LaPdZn3 (Cmcm) by ML-r²SCAN => Debye temperature 207 K